Mo₂Fe₂₈In₆Al₁₄La₉ (space group P3m1, trigonal)
functional: ML-r2SCAN
⟨ε2^inter⟩ (800–2500 nm): 41

Ca₂SiF₆ (space group P3̄m1, trigonal)
functional: ML-r2SCAN
predicted direct band gap deformation potential ∂Eg,dir/∂ln V: -2.1 eV

Mg2HgTe3 (space group Cc), Tm on Hg's site
functional: ML-HSE06
remark: further charges may be stable; 4f levels left out
donor ionization energy (0/1+): 0.1 eV

Cu₄In₁₅V₂Y₃ (space group Immm, orthorhombic)
functional: ML-r2SCAN
density of states at the Fermi energy including spin-orbit interaction: 0.31 per eV per atom

Fe₃RhHf₈ (space group P4/mmm, tetragonal)
functional: ML-r2SCAN
crystal binding energy relative to isolated atoms: 6.1 eV atom⁻¹

Y₂FrBr₆ (space group C2/m, monoclinic)
functional: ML-r²SCAN+U
predicted band gap in the presence of spin-orbit coupling: 0.5 eV

Mn₅Si (space group Amm2, orthorhombic)
functional: ML-r2SCAN
C11: 182 GPa

CuCaBa₃Si₆O₁₇ (space group Ama2, orthorhombic), Va(O)× center
functional: ML-r2SCAN
change in total supercell magnetisation on introducing a vacancy: 0.00 μ_B

LaSe₂H (space group Pmn2₁, orthorhombic)
functional: ML-r²SCAN+rVV10
hole DOS mass mdh: 1.3 m_e

Ga₂NiEr (space group Cmcm, orthorhombic)
functional: ML-r2SCAN
Young modulus: 157 GPa

Al₂ZnPd₅ (space group Pbam, orthorhombic)
functional: ML-r2SCAN
ρλ product along the best axis: 20 ×10⁻¹⁶ Ω m²

Cr₂Ta (space group P6₃/mmc, hexagonal)
functional: ML-r2SCAN
C33: 401 GPa